# Neural-network predictions for known or invented materials

Calculations on a bcc Ta(100)/perovskite YScO₃(001) stack with ML-r2SCAN+rVV10 with HSE06 band edges (remark: this method failed a lab check) yield an E_c − E_F at the interface of 2.17 eV.
Calculations on a monoclinic NbSb₂(10-1)/monoclinic Ta₂O₅(100) stack with ML-r2SCAN+rVV10 with HSE06 band edges (remark: this method failed a lab check) yield an E_c − E_F at the interface of 0.78 eV.
Calculations on a tetragonal NbAs(101)/trigonal HfS₂(0001) stack with ML-r2SCAN+rVV10 with HSE06 band edges (remark: this method failed a lab check) yield an E_c − E_F at the interface of 0.27 eV.
With ML-r2SCAN+rVV10 with HSE06 band edges, we obtain for a cubic Ir(111)/rhombohedral NaBiO₃(0001) stack (remark: this method failed a lab check) an E_c − E_F at the interface of -0.42 eV.
With ML-r2SCAN+rVV10 with HSE06 band edges, we obtain for I-4 Ni3P(110) on F-43m CdSe(110) (remark: this method failed a lab check) an E_c − E_F at the interface of 0.02 eV.
With ML-r2SCAN+rVV10 with HSE06 band edges, we obtain for a hexagonal La(0001)/SnSe(100) (Pnma) stack (remark: this method failed a lab check) an E_c − E_F at the interface of 0.03 eV.
Calculations on a TiSi₂(001) (Cmcm)/orthorhombic MgTi₂O₅(001) stack with ML-r2SCAN+rVV10 with HSE06 band edges (remark: this method failed a lab check) yield an E_c − E_F at the interface of 0.66 eV.
Calculations on a trigonal PtSe₂(0001)/rhombohedral RbLaO₂(0001) stack, lattice match 2 with ML-r2SCAN+rVV10 with HSE06 band edges (remark: this method failed a lab check) yield an E_c − E_F at the interface of 4.13 eV.
With ML-r2SCAN+rVV10 with HSE06 band edges, we obtain for a cubic TiIr₃(100)/trigonal SnS₂(0001) stack (remark: this method failed a lab check) an E_c − E_F at the interface of 0.69 eV.
With ML-r2SCAN+rVV10 with HSE06 band edges, we obtain for a cubic YMg(110)/hexagonal Si₃N₄(10-10) stack (remark: this method failed a lab check) an E_c − E_F at the interface of 3.12 eV.
With ML-r2SCAN+rVV10 with HSE06 band edges, we obtain for a hexagonal Mg(10-11)/rhombohedral BaSnF₆(01-12) stack (remark: this method failed a lab check) an E_c − E_F at the interface of 0.40 eV.
Calculations on an α2-Ti₃Al(20-21)/SiO₂(100) (P4₁2₁2) stack with ML-r2SCAN+rVV10 with HSE06 band edges (remark: this method failed a lab check) yield an E_c − E_F at the interface of 2.37 eV.
Calculations on P63/mmc Mg(10-10) on Pmc21 AlGaN2(100) [wurtzite (11-20)] with ML-r2SCAN+rVV10 with HSE06 band edges (remark: this method failed a lab check) yield an E_c − E_F at the interface of 1.99 eV.
Calculations on a tetragonal Pd₄Se(100)/orthorhombic Sr₂Ta₂O₇(010) stack with ML-r2SCAN+rVV10 with HSE06 band edges (remark: this method failed a lab check) yield an E_c − E_F at the interface of 0.75 eV.
With ML-r2SCAN+rVV10 with HSE06 band edges, we obtain for a tetragonal Hf₅Te₄(110)/cubic SrO(100) stack (remark: this method failed a lab check) an E_c − E_F at the interface of 0.73 eV.
Calculations on an orthorhombic W₂C(010)/tetragonal CdAs₂(110) stack with ML-r2SCAN+rVV10 with HSE06 band edges (remark: this method failed a lab check) yield an E_c − E_F at the interface of 0.14 eV.